P-4m2 InGaP2(100) [zincblende (110)] on Pca21 Bi2MoO6(100) by ML-r2SCAN+rVV10 (remark: this method failed a lab check) => work of separation 0.91 J/m²
Sr5O2(AgO3)(AgO4) (P1) by ML-HSEsol => predicted band gap 2.07 eV
a-SiO2/a-HfO2 interface with Sn–Nd oxide interlayer (cation ratio 75:25) by ML-r2SCAN meta-GGA (remark: a learned potential made the glass; this method failed a lab check; the HfO2 is largely crystalline) => threshold shift -0.168 V
Zr3Y on amorphous ZrO2 by ML-r2SCAN meta-GGA (remark: a learned potential made the glass; this method failed a lab check) => effective work function 3.63 eV
CuSi2P3 (Cc), O_P by ML-HSE06 hybrid DFT (remark: further charges may be stable) => transition level above valence band (+1/0) 0.86 eV
(103) MgV2Pd2 surface (I4/mmm) by ML-r2SCAN meta-GGA => adsorption energy of O by r2SCAN -2.48 eV
non-crystalline SiYHfOx (Si:Y:Hf = 46:29:25) by ML-r2SCAN+rVV10 (remark: a learned potential made the glass) => Young's modulus 97 GPa
CoNi (Pnma), Co–Ni antisite pair, charge: 0 by ML-r2SCAN meta-GGA => energy to exchange two nearby atoms 0.14 eV
Fm-3m CoSi2 (111) grown on I41/amd Mo2N (001), coincidence cell 3 by ML-r2SCAN+rVV10 (remark: this method failed a lab check) => work of separation 3.17 J/m²
Ba2SnTe4 (P21/c) by ML-r2SCAN+rVV10 => mean electron effective mass 0.65 m_e
film of Ni3B on Si (001) by ML-r2SCAN with HSE06 band edges (remark: this method failed a lab check) => electron barrier 0.55 eV
(11-20) Pb2YNbO6 surface (Fm-3m) by ML-r2SCAN meta-GGA => ionization energy 5.68 eV
PbSnO3/K0.5Na0.5NbO3 on K0.5Ag0.5TaO3(001) by an ML model of a dielectric-dependent hybrid + spin-orbit coupling (remark: this method failed a lab check) => electron barrier from the first layer into the second -0.61 eV
non-crystalline SiBN (atomic ratio Si:B:N = 34:51:15, 2.064 g/cm3) by ML-r2SCAN+rVV10 (remark: a learned potential made the glass) => Young's modulus 133 GPa
amorphous Ga75La25 oxynitride with 7% N by ML-r2SCAN meta-GGA (remark: a learned potential made the glass) => formation energy -2.48 eV/atom
two-layer MgCl2 by ML-r2SCAN+rVV10 (remark: this method failed a lab check) => work of separation 0.168 J/m²